Properties predicted by machine learning for known or invented materials.

| formula | space group | system | theory | remark | result |
|---|---|---|---|---|---|
| NaI(110) (Fm-3m) on InTe(111) (Fm-3m) | - | - | ML-r²SCAN+rVV10 | this method failed a lab check | work of separation W_sep 0.40 J m-2 |
| BeFr2NiF6 | Pmmn | - | ML-r²SCAN+U | - | effective mass (holes) 20.8 m0 |
| C5H4NO3PSn | P21/c | (111) surface plane, from the bulk band edges | ML-HSE06 | - | ionization potential 6.38 eV |
| crystalline Zr3TiN4/a-Al2O3 interface | - | - | ML-r2SCAN | a learned potential made the glass; this method failed a lab check | effective gate work function φm,eff 3.13 eV |
| amorphous 43.4Al2O3–38.7Y2O3–6.6La2O3–11.3SiO2 (mol%) | - | - | ML-r2SCAN | a learned potential made the glass | E_form -3.44 eV/atom |
| RbNa2Ga3O6 | R-3m | - | ML-HSE06 | - | estimated electronic band gap 4.59 eV |
| LaAu3Si2 | C2/m | - | ML-r²SCAN+rVV10 | - | bulk modulus B0 116 GPa |
| SmNiGa4 | Cmcm | (110) surface plane | ML-r2SCAN | - | workfunction 3.77 eV |
| Sr2AuBi2 | C2/m | - | ML-r²SCAN+U+rVV10 | - | bulk modulus B0 40.6 GPa |
| Ta(110)/ZnF2(110) interface | - | - | ML-r²SCAN+rVV10 with HSE06 band edges | - | φBn 1.39 eV |
| AlReO4 | P2/c | at 300 K | ML-r2SCAN | - | lattice thermal conductivity κ_pure of isotopically pure material 16.9 W/(m·K) |
| CuPdAl2 | Fm-3m | (331) surface plane | ML-r2SCAN | - | workfunction 4.58 eV |